At the ML-r²SCAN+rVV10 with HSE06 band edges level, Na3As(0001) grown on B(01-12) shows a valence band offset ΔE_v (positive if lower in B) of -0.46 eV.
According to ML-r²SCAN+rVV10 with HSE06 band edges, CaSe(100) grown on LaVO4(001), lattice match 2 has a valence band offset ΔE_v (positive if lower in LaVO4) of 3.40 eV.
At the ML-r²SCAN+rVV10 with HSE06 band edges level, SrZn2As2(0001) grown on rhombohedral LaAlO3(0001) shows a valence band offset ΔE_v (positive if lower in LaAlO3) of 3.87 eV.
At the ML-r²SCAN+rVV10 with HSE06 band edges level, SrCl2(111) grown on LiO(0001) shows a valence band offset ΔE_v (positive if lower in LiO) of -3.28 eV.
At the ML-r²SCAN+rVV10 with HSE06 band edges level, hexagonal GaN(11-20) grown on RbDyS2(10-14) (remark: 4f levels left out) shows a valence band offset ΔE_v (positive if lower in RbDyS2) of -0.03 eV.
At the ML-r²SCAN+rVV10 with HSE06 band edges level, SrO(100) grown on CuAlS2(101) shows a valence band offset ΔE_v (positive if lower in CuAlS2) of -0.10 eV.
According to ML-r²SCAN+rVV10 with HSE06 band edges, Na2Se(111) grown on CaTe(100) has a valence band offset ΔE_v (positive if lower in CaTe) of -0.97 eV.
According to ML-r²SCAN+rVV10 with HSE06 band edges, Zr2N2S(0001) grown on hexagonal GaN(0001)A has a valence band offset ΔE_v (positive if lower in GaN) of 1.32 eV.
According to ML-r²SCAN+rVV10 with HSE06 band edges, SrBiO3(10-1) grown on Te(10-10) has a valence band offset ΔE_v (positive if lower in Te) of -0.93 eV.
According to ML-r²SCAN+rVV10 with HSE06 band edges, GaSe(0001) [P6_3/mmc] grown on Sr2NBr(10-14) has a valence band offset ΔE_v (positive if lower in Sr2NBr) of -1.00 eV.
At the ML-r²SCAN+rVV10 with HSE06 band edges level, ZnTe(110) grown on AlGaN2(100) [wurtzite (11-20)] shows a valence band offset ΔE_v (positive if lower in AlGaN2) of 1.56 eV.
According to ML-r²SCAN+rVV10 with HSE06 band edges, hexagonal MoTe2(0001) grown on Lu2Si2O7(010) has a valence band offset ΔE_v (positive if lower in Lu2Si2O7) of 1.53 eV.